Machine-learning estimates, not calculations

Pd(111)/TaN-ended TaN(10−11) (tungsten carbide type) by ML-estimated r2SCAN+rVV10 (remark: this method has passed no lab check, and failed one on pairs that react) -> interfacial cleavage energy 3.65 J/m2
film of ScPt3(111) on SrTiO3(110) by ML-estimated r2SCAN+rVV10 (remark: this method failed a lab check: work of separation) -> work of separation (WoS) 1.4 J/m2
Ir(111)/orthorhombic perovskite-structured CaZrO3(001) by ML-estimated r2SCAN+rVV10 (remark: this method failed a lab check: a work of adhesion's change between two substrates) -> interfacial cleavage energy 1.55 J/m2
film of LuTaO4(010) on CaZnF4(112) by ML-estimated r2SCAN+rVV10 -> work of separation (WoS) 1.28 J/m2
P4/mmm Sr2Nb5O9(001) on Pm-3m ScAl3(111) by ML-estimated r2SCAN+rVV10 -> work of separation (WoS) 1.37 J/m2
film of NbPd3(001) on TiB(101) by ML-estimated r2SCAN+rVV10 -> work of separation (WoS) 4.34 J/m2
Pmmn Cu3Al(100) on I4/mcm W5Si3(110) by ML-estimated r2SCAN+rVV10 -> work of separation (WoS) 3.6 J/m2
film of Cu(110) on cubic GeTe(110) by ML-estimated r2SCAN+rVV10 (remark: this method failed a lab check: work of separation) -> work of separation (WoS) 1.81 J/m2